crystal; symmetry; theory; plasma frequency ω_p [eV]
PbIn₂Mg; P4/mmm; ML-r2SCAN meta-GGA; 8.35
Zn₂Y₅Sb; I4/mcm; ML-r2SCAN meta-GGA; 1.80